Task: estimate the ML-HSE06 result for As₂Bi₂Cs₃InS₃ (P1, #1).
Answer: predicted bandgap 1.82 eV

Q: What does ML-r²SCAN+rVV10 give for CuAu (101)/TiSi₂ (010) (C49 structure) (remark: this method failed a lab check)?
A: The reversible work per unit area to separate the interface into two free surfaces is 2.71 J/m2.